crystal; functional; result
KYS₂ (10-14) [R-3m] on CaSc₂O₄ (100) [Pnma]; ML-r2SCAN+rVV10 with HSE06 band edges; VBO (KYS₂ − CaSc₂O₄) 1.03 eV
MoS₂ (0001) [P6₃/mmc] on B (11-20) [R-3m]; ML-r2SCAN+rVV10 with HSE06 band edges; VBO (MoS₂ − B) -1.08 eV
LaSeF (10-12) [P6₃/mmc] on CdGeAs₂ (110) [I-42d]; ML-r2SCAN+rVV10 with HSE06 band edges; VBO (LaSeF − CdGeAs₂) -1.45 eV
MoS₂ (0001) [R3m] on Pb₂ZrTiO₆ (110) [I4mm] [perovskite (100)]; ML-r2SCAN+rVV10 with HSE06 band edges; VBO (MoS₂ − Pb₂ZrTiO₆) 0.06 eV
MgTe (10-10) [P6₃mc] on Ag₂GeS₃ (110) [Cmc2₁], coincidence cell 2; ML-r2SCAN+rVV10 with HSE06 band edges; VBO (MgTe − Ag₂GeS₃) -0.03 eV
HfO₂ (111) [Fm-3m] on BeSiN₂ (010) [Pna2₁]; ML-r2SCAN+rVV10 with HSE06 band edges; VBO (HfO₂ − BeSiN₂) -0.80 eV
VFeSb (100) [F-43m] on K₂Te (110) [Fm-3m]; ML-r2SCAN+rVV10 with HSE06 band edges; VBO (VFeSb − K₂Te) 1.43 eV
Hf₂N₂S (0001) [P-3m1] on Rb₂PtCl₆ (111) [Fm-3m]; ML-r2SCAN+rVV10 with HSE06 band edges; VBO (Hf₂N₂S − Rb₂PtCl₆) 2.13 eV